Estimated by a model fitted to DFT

{"formula": "NaCl(100) [Fm-3m] on a SrZnF4(001) [I41/a] substrate", "xc": "ML-estimated r2SCAN+rVV10", "work of separation [J/m²]": 0.66}
{"formula": "LaCu2(10-10) [P6/mmm] on a Ga(100) [Cmce] substrate", "xc": "ML-estimated r2SCAN+rVV10", "work of separation [J/m²]": 2.61}
{"formula": "RuAl(100) [Pm-3m] on a FeSi(110) [P213] substrate", "xc": "ML-estimated r2SCAN+rVV10", "remark": "this method failed a lab check: work of separation", "work of separation [J/m²]": 5.57}
{"formula": "SrPd5(0001) [P6/mmm] on a PrCd(111) [Pm-3m] substrate", "xc": "ML-estimated r2SCAN+rVV10", "work of separation [J/m²]": 4.05}
{"formula": "HoTe(100) [Fm-3m] on a BaH2(001) [Pnma] substrate", "xc": "ML-estimated r2SCAN+rVV10", "remark": "this method failed a lab check: work of separation", "work of separation [J/m²]": 0.73}
{"formula": "ZnAl2Se4(001) [I-4] on a SrWO4(001) [I41/a] substrate", "xc": "ML-estimated r2SCAN+rVV10", "work of separation [J/m²]": 0.96}
{"formula": "Cr3C2(001) [Pnma] on a DyCl3(001) [Cmcm] substrate", "xc": "ML-estimated r2SCAN+rVV10", "remark": "this method failed a lab check: work of separation", "work of separation [J/m²]": 1.03}
{"formula": "Pm-3m ScAl3(111) on R-3m Sb(0001)", "xc": "ML-estimated r2SCAN+rVV10", "work of separation [J/m²]": 0.89}